Surrogate-model predictions

We ran ML-predicted HSE06 on Si-site As next to Ge-site Mg in zinc-blende Si₀.₅Ge₀.₅ (modeled as an ordered alloy) and found that its binding energy (positive if they attract) (As_Si(+1) + Mg_Ge(0) → As_Si–Mg_Ge(+1)) is 0.86 eV. We ran ML-HSE06 on Sn-site Mg next to Sn-site Na in rutile SnO₂ and found that its binding energy (positive if they attract) (Mg_Sn(0) + Na_Sn(-1) → Mg_Sn–Na_Sn(-1)) is 1.79 eV.